Learned estimates of DFT results (not first-principles results).

Within ML-r2SCAN meta-GGA, glassy Al38.4Mg2O59.6 (remark: a learned potential made the glass) is found to have a static relative permittivity of 9.

Mg3Nb on amorphous ZrO2 was studied in ML-r2SCAN meta-GGA (remark: a learned potential made the glass), where its unrelaxed interfacial separation energy per unit area equals 2.0 J m⁻².

the Si(110)/NiP3 interface was studied in ML-r2SCAN meta-GGA, where its γ_int equals 0.7 J m⁻².

Within an ML model of a dielectric-dependent hybrid+SOC, NaTa0.5Sb0.5O3/Ba0.5Sr0.5TiO3, pseudomorphic on YIn0.75Lu0.25O3(001) (remark: this method failed a lab check) is found to have a ΔEv (first layer relative to the second layer) of -0.7 eV.

Within ML-r2SCAN+rVV10, monolayer BiOBr on Pt3Sn(111) is found to have an unrelaxed separation energy per unit area of 0.3 J m⁻².

Within ML-r2SCAN+rVV10 with HSE06 band edges, monolayer TiS3 on AuAl2(111) (remark: this method failed a lab check) is found to have a Schottky barrier Φn of 0.1 eV.

Diffusion of interstitial palladium in Cu2Pd3O8 (P-3m1) (ion charge: 2, path: the easiest) was studied in ML-r2SCAN on a learned potential's paths, where its activation energy for migration equals 1.0 eV.

Within ML-r2SCAN meta-GGA, LaMo6Te8(11-23) surface (R-3) is found to have an E_ads of NH3 (r2SCAN) of -1.2 eV.

Hydrogen in an interstitial position in Na2MgSi5O12 (P2/c) (defect formation energy minimized over growth conditions) was studied in ML-r2SCAN with HSE06 band edges (remark: further charges may be stable), where its defect formation energy E^f for a mid-gap Fermi level equals 1.3 eV.

Sb2S3(100) (Pnma)/KNbO3(100) (Amm2), fit 2 was studied in ML-r2SCAN+rVV10 with HSE06 band edges, where its ΔEv (film relative to the substrate) equals 1.3 eV.

Within ML-r2SCAN meta-GGA, NaCa3SiS3 (P-1) is found to have a predicted band gap of 1.5 eV.

Within ML-r2SCAN with hybrid band edges, a GaN channel with an a-MgO0.86N0.1 dielectric (remark: a learned potential made the glass; this method failed a lab check) is found to have a conduction band offset (CBO, the insulator relative to the semiconductor) of 0.4 eV.

Within ML-HSE06 hybrid DFT, Y4CoLu3Te4O24 (I-4) is found to have a predicted band gap of 3.1 eV.

NiSi3(10-11) surface (P63/mcm) was studied in ML-r2SCAN meta-GGA, where its electron work function equals 4.8 eV.

Within ML-HSE06+SOC, InAsP (56.25% P)/Zn0.6875Cd0.1875Mg0.125Se, pseudomorphic on InP(001) (remark: this method failed a lab check) is found to have a ΔEv (first layer relative to the second layer) of 0.7 eV.

Within ML-r2SCAN meta-GGA, Ba3Na2SiTeO12 (R3) is found to have a high-frequency dielectric constant ε∞ (r2SCAN) of 3.2.

RuW on amorphous Al2O3 was studied in ML-r2SCAN meta-GGA (remark: a learned potential made the glass; this method failed a lab check), where its effective work function equals 4.2 eV.

La2Ba3Ag2 (C2/m) was studied in ML-r2SCAN meta-GGA, where its plasma frequency equals 1.9 eV.

Within ML-r2SCAN meta-GGA, RaCa6O(PO4)4 (R-3m) (remark: without LO-TO splitting) is found to have a highest-frequency Γ mode without LO–TO splitting of 1117 cm-1.

Within ML-HSE06+SOC, GaSb/Al0.875Ga0.125As0.375Sb0.625 on InAs(001) (remark: this method failed a lab check) is found to have a ΔEv (first layer relative to the second layer) of 0.5 eV.

Within ML-r2SCAN+rVV10, glassy Ti16.9Ga9.8Ta7.1O66.2 (remark: a learned potential made the glass) is found to have a formation energy per atom of -2.9 eV/atom.

Within ML-r2SCAN+rVV10, amorphous Sn33Al31Si29B7 oxide (remark: a learned potential made the glass) is found to have an elastic modulus (E) of 100 GPa.

Within ML-r2SCAN meta-GGA, a largely disordered PtSc gate on a-Al2O3, interfacial oxygen 2 nm⁻² (remark: a learned potential made the glass) is found to have an unrelaxed interfacial separation energy per unit area of 3.7 J m⁻².

Within ML-r2SCAN+rVV10, Rh2ZrS5 (Cmcm) is found to have a G-modulus of 26 GPa.